compound  functional  remark  predicted gap without tail states [eV]
a-Ge65Si25Te10 (at.%)  ML-HSE  a learned potential made the glass  1.59